README: all listed values are machine-learned estimates of what the stated method would give and should not be cited as calculations or measurements. Some random noise has been added.

We consider the nearest-neighbour pair of Ba on a host lattice site and a single Nb interstitial in germanium, for which the ML-estimated HSE06 neutral-state binding energy is 2.8 eV.
The pair binding energy that ML-estimated HSE06 assigns to the 1NN complex of the Cu-on-Si substitution with Co occupying one Si site in SiGe (F-43m) (remark: all defects neutral) is 0.3 eV.
When a substitutional N atom in the interfacial region of Y3Au2/Si(001) (remark: an idealized interface) is treated with ML-estimated r2SCAN, the segregation energy per dopant atom is -3.5 eV.
Method: ML-estimated HSE06; property: total binding energy (fully separated minus clustered, neutral charge states throughout); structure: a vacancy decorated with one B and three Bi on adjacent substitutional sites in Ge; value: 5.46 eV.
If you need the pair stabilization energy (energy saved by combining two neutral defects into a neutral complex) for the Na interstitial next to W at an interstitial site in SiGe, ordered as zinc blende (the real alloy is random), ML-estimated HSE06 gives 0.6 eV.
For an interstitial Au atom in the first coordination shell of Be occupying one Si site in SiGe, ML-estimated HSE06 gives the pair binding energy (energy of the isolated neutral defects minus that of the neutral pair) as 1.6 eV.
Going by ML-estimated HSE06, the neutral complex binding energy for the first-neighbour pair formed by a single Se atom replacing Si and an interstitial Au atom in Si should be 1.2 eV.
